ML-r2SCAN+rVV10 with HSE06 band edges predicts that P63/mmc La(0001) on Fd-3m La2Zr2O7(110) (remark: this method failed a lab check) has an n-type Schottky barrier of 1.1 eV.

ML-r2SCAN+rVV10 with HSE06 band edges predicts that a TiSi2 (010) (Fddd) contact to SiO2 (101) (P41212) (remark: this method failed a lab check) has an n-type Schottky barrier of 2.8 eV.

ML-r2SCAN+rVV10 with HSE06 band edges predicts that Fm-3m TiC(100) on P3221 SiO2(01-11) (remark: this method failed a lab check) has an n-type Schottky barrier of 4.0 eV.

ML-r2SCAN+rVV10 with HSE06 band edges predicts that a HfMo2 (100) contact to TlF (001) (remark: this method failed a lab check) has an n-type Schottky barrier of 0.8 eV.

ML-r2SCAN+rVV10 with HSE06 band edges gives P-3m1 PdTe2(0001) on F-43m ZnSe(110) (remark: this method failed a lab check) an n-type Schottky barrier of 1.2 eV.

ML-r2SCAN+rVV10 with HSE06 band edges gives an AuSn (10-10) contact to B (01-12) (remark: this method failed a lab check) an n-type Schottky barrier of 1.5 eV.

ML-r2SCAN+rVV10 with HSE06 band edges gives a Rh (100) contact to GeAsSe (001) (remark: this method failed a lab check) an n-type Schottky barrier of 1.3 eV.

ML-r2SCAN+rVV10 with HSE06 band edges gives a HfSiS (001) contact to CdO (100) (remark: this method failed a lab check) an n-type Schottky barrier of -0.4 eV.

ML-r2SCAN+rVV10 with HSE06 band edges predicts that a TiN (100) contact to MgAs4 (100) (remark: this method failed a lab check) has an n-type Schottky barrier of 0.7 eV.

ML-r2SCAN+rVV10 with HSE06 band edges gives a TaAs2 (20-1) contact to tetragonal PbTiO3 (100) (remark: this method failed a lab check) an n-type Schottky barrier of 0.9 eV.

ML-r2SCAN+rVV10 with HSE06 band edges predicts that Fm-3m LaBi(100) on I-42d CuGaTe2(103) (remark: this method failed a lab check) has an n-type Schottky barrier of 0.8 eV.

ML-r2SCAN+rVV10 with HSE06 band edges predicts that I4/mmm WSi2(001) on 4H SiC(10-10) (remark: this method failed a lab check) has an n-type Schottky barrier of 1.6 eV.